At the ML-HSE06 level, TaZnO3F in P-1, No. 2 shows a high-frequency dielectric constant of 3.3. At the ML-HSE06 level, K2PuBr4Cl2 in C2/m shows a high-frequency dielectric constant of 3.1. According to ML-r²SCAN and HSE06, CuZn2Sb2O8 in P-1, No. 2 has a high-frequency dielectric constant of 3.9. At the ML-r²SCAN+U and HSE06 level, Ag4CdMg2K8O12 in P-1, No. 2 shows a high-frequency dielectric constant of 3.8.